formula & symmetry & method & remark & result \\
\hline
amorphous Sc54Si31Ta15 oxynitride with 32% N & - & ML-HSE06 hybrid DFT & a learned potential made the glass & estimated E$_{g}$ including tail states 3.9 eV \\
PdIr$_{3}$Zr$_{2}$Si$_{4}$ & P$\bar{4}$m2, No. 115 & ML-r2SCAN meta-GGA & - & E$_{form}$ -1.0 eV per atom \\